Compound; Theory; n-type Schottky barrier [eV]
Pd(001) on YOF(0001) (rhombohedral oxyfluoride structure); ML-r²SCAN+rVV10 with HSE06 band edges; 3.7
LiTaO₃ (11−20)/Hf (0001) interface; ML-r²SCAN+rVV10 with HSE06 band edges; 0.8
KCl (110)/Ir (111) interface; ML-r²SCAN+rVV10 with HSE06 band edges; 3.3
zinc blende-type SiC (110)/In (101) interface; ML-r²SCAN+rVV10 with HSE06 band edges; 0.6
Sb₂O₃ (100)/Cu (001) interface; ML-r²SCAN+rVV10 with HSE06 band edges; 1.1
BaF₂ (111)/AgMg (110) interface; ML-r²SCAN+rVV10 with HSE06 band edges; 2.2
Li-terminated LiAlO₂ (101)/V (110) interface; ML-r²SCAN+rVV10 with HSE06 band edges; 1.6
YTaO₄ (010)/Cd (0001) interface; ML-r²SCAN+rVV10 with HSE06 band edges; 1.0
KCl (110)/Ga (010) interface; ML-r²SCAN+rVV10 with HSE06 band edges; 2.8
WO₃ (001)/Au (111) interface; ML-r²SCAN+rVV10 with HSE06 band edges; 0.4
Bi(0001) on LaOBr(001) (matlockite structure); ML-r²SCAN+rVV10 with HSE06 band edges; 1.6
Na₂O (111)/Re (0001) interface; ML-r²SCAN+rVV10 with HSE06 band edges; 2.6
Mo(110) on Sn-ended CaSnO3(010) (orthorhombic perovskite structure); ML-r²SCAN+rVV10 with HSE06 band edges; 0.7
Pt(111) on C(111) (diamond structure); ML-r²SCAN+rVV10 with HSE06 band edges; 3.9
quartz-type GeO₂ (0001)/Pd (001) interface; ML-r²SCAN+rVV10 with HSE06 band edges; 0.6
tetragonal zirconia-type ZrO₂ (101)/Al (111) interface; ML-r²SCAN+rVV10 with HSE06 band edges; 1.2
LaGaO₃ (120)/Ta (110) interface; ML-r²SCAN+rVV10 with HSE06 band edges; 1.7
LaScO₃ (100)/W (110) interface; ML-r²SCAN+rVV10 with HSE06 band edges; 1.7
TiN(001) on Nb2O5(100) (B-type pentoxide structure); ML-r²SCAN+rVV10 with HSE06 band edges; 0.4
BaO (110)/In (101) interface; ML-r²SCAN+rVV10 with HSE06 band edges; 0.4
rutile-type TiO₂ (101)/Pt (111) interface; ML-r²SCAN+rVV10 with HSE06 band edges; 0.9
La₂SiO₅ (−101)/Ag (001) interface; ML-r²SCAN+rVV10 with HSE06 band edges; 2.8
YF₃ (111)/Cr (110) interface; ML-r²SCAN+rVV10 with HSE06 band edges; 3.5
MgTiO₃ (10−14)/Au (001) interface; ML-r²SCAN+rVV10 with HSE06 band edges; 1.7
YF₃ (010)/Pb (111) interface; ML-r²SCAN+rVV10 with HSE06 band edges; 3.4
Sc₂Si₂O₇ (111)/Cd (0001) interface; ML-r²SCAN+rVV10 with HSE06 band edges; 1.9
MgF₂ (101)/Pd (001) interface; ML-r²SCAN+rVV10 with HSE06 band edges; 3.8
KTaO₃ (110)/CuZn (110) interface; ML-r²SCAN+rVV10 with HSE06 band edges; -0.3
V₂O₅ (001)/Ru (0001) interface; ML-r²SCAN+rVV10 with HSE06 band edges; 0.5
Mg₂SiO₄ (100)/Ni (111) interface; ML-r²SCAN+rVV10 with HSE06 band edges; 3.6
baddeleyite-type HfO₂ (111)/Fe (110) interface; ML-r²SCAN+rVV10 with HSE06 band edges; 1.7
Cu3Au(111) on HfO2(−111) (baddeleyite structure); ML-r²SCAN+rVV10 with HSE06 band edges; 2.1